ML estimates for real and hypothetical materials (not first-principles results)

When the cubic PbS(100)/cubic TiCoSb(110) interface is calculated with ML-r2SCAN+rVV10 with HSE06 band edges, the valence offset (film less substrate) is -0.02 eV.

When Pnma YAlO3(100) on Pmc21 AlGaN2(100) [wurtzite (11-20)] is calculated with ML-r2SCAN+rVV10 with HSE06 band edges, the valence offset (film less substrate) is -1.92 eV.

We ran ML-r2SCAN+rVV10 with HSE06 band edges on the cubic LiBr(100)/B1 MgO(100) interface and found that its valence offset (film less substrate) is -0.34 eV.

We ran ML-r2SCAN+rVV10 with HSE06 band edges on the tetragonal BaMoO$_4$(001)/orthorhombic SrBi$_2$Ta$_2$O$_9$(100) interface and found that its valence offset (film less substrate) is -0.71 eV.

We ran ML-r2SCAN+rVV10 with HSE06 band edges on the cubic RbI(110)/tetragonal Sr$_3$SiO$_5$(101) interface and found that its valence offset (film less substrate) is -0.43 eV.

When the trigonal La$_2$O$_3$(0001)/rhombohedral GeTe(11-20) interface is calculated with ML-r2SCAN+rVV10 with HSE06 band edges, the valence offset (film less substrate) is -2.75 eV.

When the tetragonal Sr$_2$TiO$_4$(001)/trigonal MgBe$_2$N$_2$(0001) interface is calculated with ML-r2SCAN+rVV10 with HSE06 band edges, the valence offset (film less substrate) is -1.99 eV.

We ran ML-r2SCAN+rVV10 with HSE06 band edges on Pca21 PtGeSe(010) on Fddd Sc2S3(001) and found that its valence offset (film less substrate) is 0.41 eV.

When the hexagonal SrAgP(0001)/tetragonal ZnSnP$_2$(110) interface is calculated with ML-r2SCAN+rVV10 with HSE06 band edges, the valence offset (film less substrate) is 0.95 eV.

When the SnSe(010) [Cmcm]/monoclinic TiS$_3$(10-1) interface is calculated with ML-r2SCAN+rVV10 with HSE06 band edges, the valence offset (film less substrate) is 0.73 eV.

When Fm-3m ZrO2(110) on P-3m1 Li2CeN2(0001) is calculated with ML-r2SCAN+rVV10 with HSE06 band edges, the valence offset (film less substrate) is -1.75 eV.

We ran ML-r2SCAN+rVV10 with HSE06 band edges on the orthorhombic SrSnO$_3$(001)/trigonal Pr$_2$O$_2$Se(01-11) interface (remark: 4f levels left out) and found that its valence offset (film less substrate) is -2.34 eV.

When the tetragonal MgF$_2$(110)/tetragonal LaOF(001) interface is calculated with ML-r2SCAN+rVV10 with HSE06 band edges, the valence offset (film less substrate) is -3.03 eV.

When R-3m RbLaO2(10-14) on Pm-3m SrTiO3(100) is calculated with ML-r2SCAN+rVV10 with HSE06 band edges, the valence offset (film less substrate) is -0.35 eV.

When the cubic SrS(100)/orthorhombic LaLuO$_3$(100) interface, lattice match 2 is calculated with ML-r2SCAN+rVV10 with HSE06 band edges, the valence offset (film less substrate) is 1.01 eV.

When the tetragonal BaHI(001)/cubic Bi$_2$Sn$_2$O$_7$(110) interface is calculated with ML-r2SCAN+rVV10 with HSE06 band edges, the valence offset (film less substrate) is 1.07 eV.

When the TiO$_2$(101) [P4$_2$/mnm]/trigonal HfS$_2$(0001) interface is calculated with ML-r2SCAN+rVV10 with HSE06 band edges, the valence offset (film less substrate) is -0.41 eV.

We ran ML-r2SCAN+rVV10 with HSE06 band edges on the trigonal Ho$_2$O$_2$Se(01-11)/cubic GaP(110) interface (remark: 4f levels left out) and found that its valence offset (film less substrate) is -0.40 eV.

When the cubic SrS(100)/rhombohedral AgScO$_2$(01-12) interface is calculated with ML-r2SCAN+rVV10 with HSE06 band edges, the valence offset (film less substrate) is 0.44 eV.

When the rhombohedral CdCl$_2$(0001)/t-ZrO$_2$(101) interface is calculated with ML-r2SCAN+rVV10 with HSE06 band edges, the valence offset (film less substrate) is -0.89 eV.

We ran ML-r2SCAN+rVV10 with HSE06 band edges on the t-HfO$_2$(100)/cubic Ge(110) interface and found that its valence offset (film less substrate) is -4.36 eV.

When P-3m1 CaI2(0001) on P4mm BaTiO3(100) is calculated with ML-r2SCAN+rVV10 with HSE06 band edges, the valence offset (film less substrate) is 0.29 eV.

When R-3m KPrO2(0001) on Ima2 Ca2Al2O5(110) is calculated with ML-r2SCAN+rVV10 with HSE06 band edges (remark: 4f levels left out), the valence offset (film less substrate) is -0.03 eV.

We ran ML-r2SCAN+rVV10 with HSE06 band edges on the cubic HgF$_2$(111)/rhombohedral CrGeTe$_3$(0001) interface and found that its valence offset (film less substrate) is -2.41 eV.

When the trigonal Ag$_2$BaS$_2$(0001)/cubic Cu$_3$TaSe$_4$(110) interface is calculated with ML-r2SCAN+rVV10 with HSE06 band edges, the valence offset (film less substrate) is -0.31 eV.

We ran ML-r2SCAN+rVV10 with HSE06 band edges on the orthorhombic Bi$_2$SiO$_5$(110)/anti-K2NiF4-type Ca$_4$P$_2$O(001) interface, lattice match 2 and found that its valence offset (film less substrate) is -2.76 eV.

We ran ML-r2SCAN+rVV10 with HSE06 band edges on P63/mmc WS2(0001) on Pnma GeS(001) and found that its valence offset (film less substrate) is -0.30 eV.

When the tetragonal FeF$_2$(110)/β-BeO$_2$H$_2$(011) interface is calculated with ML-r2SCAN+rVV10 with HSE06 band edges, the valence offset (film less substrate) is 2.86 eV.

When Pmc21 InGaN2(010) [wurtzite (10-10)] on P-4m2 AlInP2(100) [zincblende (110)], fit 2 is calculated with ML-r2SCAN+rVV10 with HSE06 band edges, the valence offset (film less substrate) is -0.70 eV.

When P42/mnm GeO2(100) on R-3m Sr3P2O8(0001) is calculated with ML-r2SCAN+rVV10 with HSE06 band edges, the valence offset (film less substrate) is -2.99 eV.

When the cubic LiCl(100)/tetragonal AgLaOS(102) interface is calculated with ML-r2SCAN+rVV10 with HSE06 band edges, the valence offset (film less substrate) is -2.60 eV.

When the orthorhombic K$_2$PtS$_2$(001)/cubic MgAl$_2$O$_4$(100) interface is calculated with ML-r2SCAN+rVV10 with HSE06 band edges, the valence offset (film less substrate) is 3.89 eV.